monolayer tungsten diselenide supported on 1T-TaSe2 | ML-r²SCAN+rVV10 | unrelaxed work of adhesion 0.30 J m-2
NaSrGaO3 (space group Cc) | ML-HSE06 | estimated E_g 4.58 eV